| crystal | space group | theory | result |
|---|---|---|---|
| monoclinic Ge14La3Sr3Th4 | C2/m | ML-r²SCAN | resistivity times mean free path along best axis 27.0 ×10⁻¹⁶ Ω m² |
| trigonal Ge2La4Se14Tb2V | P3 | ML-r²SCAN | bulk over shear modulus 1.96 |
| monoclinic CaInLaRa2S8Sr2 | C2/c | ML-r2SCAN + SOC | conduction spin splitting 0.0 meV |
| trigonal Rh3ZnZr2 | P-3m1 | ML-r²SCAN | elastic constant (C11) 227 GPa |